Estimated by a model fitted to DFT

Crystal	Space group	Case	Functional	Remark	Result
polar orthorhombic HfO2	-	single Sc atom replacing Hf in the first coordination shell of Re occupying one Hf site	ML-HSE06	-	reaction energy gain for Re_Hf(-2) + Sc_Hf(-1) → Re_Hf–Sc_Hf(-3) -0.17 eV
crystalline InGaZnO4, with Ga and Zn ordered in rows	-	Al on In's site next to Mg on In's site	surrogate HSE06	shallow levels aren't counted	+1/0 charge-state transition energy above the VBM 0.19 eV
c-Si	-	complex of a carbon atom at an interstitial site and interstitial iron	estimated HSE06	-	binding energy (positive if they attract) (between neutral defects) 1.5 eV
beta-Ga2O3	-	complex of sodium at a gallium site and a potassium interstitial	ML-HSE06	shallow levels aren't counted	+1/0 ionization level above the VBM 0.89 eV
SiC	P63mc	O migration by the vacancy mechanism, 4H, on Si's site, paired with a vacancy of Si, charge -2	ML-predicted r2SCAN	-	migration barrier 6.28 eV
α-Al2O3	-	Hf substituting for Al paired with Sn at an Al site	ML-HSE06	shallow levels aren't counted	thermodynamic charge transition level (+2/0) from the valence band 4.84 eV
wurtzite GaN	P63mc	complex of Cd substituting for Ga and Hf substituting for Ga	ML-estimated HSE06	-	pair binding energy at total charge 0 0.56 eV
cubic indium sesquioxide	-	missing In atom complexed with vanadium at an interstitial site	estimated HSE06	shallow levels aren't counted	double donor level (+1/+2) above Ev 0.84 eV
ZnSe	-	+2 state of Fe atom at an interstitial site, zinc-blende	estimated r2SCAN	-	migration barrier 0.62 eV
α-quartz SiO2	-	H_i defect adjacent to the Ga-on-Si substitution	surrogate HSE06	shallow levels aren't counted	transition level below conduction band (0/-2) 1.34 eV
orthorhombic Si2N2O	-	C on N's site next to Fe on Si's site	surrogate HSE06	shallow levels aren't counted	thermodynamic -2/-3 level above the valence band 5.34 eV
w-AlN	-	C on Al's site next to Y on Al's site	ML-HSE06	-	pair binding energy for a Fermi level at the valence band's top 0.61 eV
2H-MoS2	P63/mmc	Cl in place of one S atom next to Sr at a Mo site	ML-predicted HSE06	shallow levels aren't counted	location of ε(+1/0) above the valence band edge 0.06 eV
beta-Si3N4	P63/m	Al on Si's site next to interstitial vanadium (V, which isn't a vacancy)	ML-predicted HSE06 hybrid DFT	shallow levels aren't counted	transition level ε(0/-1) measured from the VBM 4.36 eV
bulk 2H-WS2	-	substitutional Ca on the W sublattice paired with substitutional Nb on the W sublattice	ML-predicted HSE06	shallow levels aren't counted	charge transition level (-2/-3) below the conduction band minimum 0.23 eV
zircon, ZrSiO4	-	Cl replacing an O atom next to an O atom occupying a Zr site	ML-estimated HSE06	-	fixed-charge binding energy for Cl_O(+1) + O_Zr(+1) → Cl_O–O_Zr(+2) 1.33 eV
zinc-blende GaAs	-	La on Ga's site next to N on As's site	estimated HSE06	-	Fermi-level-dependent binding energy at the valence band's top 0.75 eV
h-BN	P63/mmc	B_N-Li_i pair	surrogate HSE06	-	binding energy (Fermi level at mid-gap) 1.24 eV
LiTaO3	R3c	Co migration by the interstitial mechanism, rhombohedral, charge +3	ML-predicted HSE06	-	energy barrier for diffusion (excluding formation) 2.38 eV
ZnTe	F-43m	extra, interstitial Li atom paired with interstitial Mn	surrogate HSE06	shallow levels aren't counted	transition level above valence band (+1/0) 1.78 eV